Estimates for ideal, clean interfaces

- Pnma NiSi(001) on P63/m Nb3S4(10-10): ML-predicted r²SCAN+rVV10 work of separation 1.88 J/m^2
- P-6m2 WC(10-10) on P63/mmc VP(10-10): ML-predicted r²SCAN+rVV10 work of separation 2.91 J/m^2
- I41/amd YPO4(110) on C2/c LaNbO4(010): ML-predicted r²SCAN+rVV10 work of separation 1.05 J/m^2
- P63/mmc Hf2S(0001) on I4/mcm Co2B(101): ML-predicted r²SCAN+rVV10 work of separation 4.95 J/m^2
- TiAlN2(110) [rock salt (100)] grown on cubic TaN(100): ML-predicted r²SCAN+rVV10 work of separation 1.49 J/m^2
- TaN(10-10) (P-6m2) grown on Y2Si2O7(110): ML-predicted r²SCAN+rVV10 (remark: this method failed a lab check: work of separation) work of separation 0.97 J/m^2
- LaMg(100) grown on BaCu2O2(001): ML-predicted r²SCAN+rVV10 (remark: this method failed a lab check: work of separation) work of separation 2.53 J/m^2
- Re(0001)/Na2O(110) (antifluorite structure) stack: ML-predicted r²SCAN+rVV10 (remark: this method failed a lab check: a work of adhesion's change between two substrates) work of separation 1.23 J/m^2
- V(110)/Sc-terminated ScB2(0001) (aluminium diboride structure) stack: ML-predicted r²SCAN+rVV10 (remark: this method has passed no lab check, and failed one on pairs that react) work of separation 3.6 J/m^2
- Im-3m Cr(110) on P213 CoSi(100): ML-predicted r²SCAN+rVV10 work of separation 4.12 J/m^2
- LaPt2(100) grown on Ir3Ge7(100): ML-predicted r²SCAN+rVV10 work of separation 2.59 J/m^2
- Bi3Se4(0001) grown on hexagonal Si3N4(0001): ML-predicted r²SCAN+rVV10 (remark: this method failed a lab check: work of separation) work of separation 1.01 J/m^2
- RuAl(110) on Li2O(111) (antifluorite structure): ML-predicted r²SCAN+rVV10 (remark: this method failed a lab check: a work of adhesion's change between two substrates) work of separation 0.72 J/m^2
- Ti3Al(10-10) grown on FePt(101): ML-predicted r²SCAN+rVV10 work of separation 4.78 J/m^2
- PtS2(0001) grown on BP(110): ML-predicted r²SCAN+rVV10 work of separation 0.3 J/m^2
- Co2Si(001) grown on YPt2(111): ML-predicted r²SCAN+rVV10 work of separation 3.41 J/m^2